SrSnO3/NaNbO3 interface on BiInO3(001) / an ML model of a dielectric-dependent hybrid + SOC (remark: this method failed a lab check) / VBM of SrSnO3 relative to NaNbO3: -0.7 eV
β-Ga1.75Al0.25O3/β-Y2O3 interface on β-Al0.5Ga1.5O3(001) / an ML model of a dielectric-dependent hybrid + SOC (remark: this method failed a lab check) / VBM of β-Al0.25Ga1.75O3 relative to β-Y2O3: 0.0 eV
LaGaO3/NaSbO3 on YScO3(001) / an ML model of a dielectric-dependent hybrid + SOC (remark: this method failed a lab check) / VBM of LaGaO3 relative to NaSbO3: 0.6 eV
Ba0.5Ca0.5Sn0.5Ti0.5O3/CaZrO3 interface on GdScO3(001) / an ML model of a dielectric-dependent hybrid + SOC (remark: this method failed a lab check) / VBM of Ba0.5Ca0.5Sn0.5Ti0.5O3 relative to CaZrO3: 0.0 eV
K0.5Ag0.5Ta0.5Nb0.5O3/KTa0.5Nb0.5O3 on KTaO3(001) / an ML model of a dielectric-dependent hybrid + SOC (remark: this method failed a lab check) / VBM of K0.5Ag0.5Ta0.5Nb0.5O3 relative to KTa0.5Nb0.5O3: 0.3 eV
Pb0.5Ba0.5SnO3/PbSn0.75Hf0.25O3 interface on SrTiO3(001) / an ML model of a dielectric-dependent hybrid + SOC (remark: this method failed a lab check) / VBM of Ba0.5Pb0.5SnO3 relative to PbHf0.25Sn0.75O3: -0.4 eV
YScO3/PbTi0.5Zr0.5O3 interface on PrScO3(001) / an ML model of a dielectric-dependent hybrid + SOC (remark: this method failed a lab check) / VBM of YScO3 relative to PbZr0.5Ti0.5O3: -0.9 eV
PbTi0.5Sn0.5O3/Ag0.5Na0.5TaO3 interface on Ba0.5Pb0.5TiO3(001) / an ML model of a dielectric-dependent hybrid + SOC (remark: this method failed a lab check) / VBM of PbSn0.5Ti0.5O3 relative to Na0.5Ag0.5TaO3: 0.4 eV
BiScO3/LaSc0.5Al0.5O3 interface on SrTiO3(001) / an ML model of a dielectric-dependent hybrid + SOC (remark: this method failed a lab check) / VBM of BiScO3 relative to LaAl0.5Sc0.5O3: 1.1 eV
SrGe0.25Ti0.75O3/KNbO3 interface on La0.5Bi0.5GaO3(001) / an ML model of a dielectric-dependent hybrid + SOC (remark: this method failed a lab check) / VBM of SrTi0.75Ge0.25O3 relative to KNbO3: 0.2 eV
SrTiO3/BaTi0.5Zr0.5O3 interface on PbTiO3(001) / an ML model of a dielectric-dependent hybrid + SOC (remark: this method failed a lab check) / VBM of SrTiO3 relative to BaZr0.5Ti0.5O3: 0.4 eV
β-Al0.25In0.5Ga1.25O3/β-Al1.5Ga0.5O3 on β-Ga2O3(001) / an ML model of a dielectric-dependent hybrid + SOC (remark: this method failed a lab check) / VBM of β-Al0.25In0.5Ga1.25O3 relative to β-Al1.5Ga0.5O3: 0.5 eV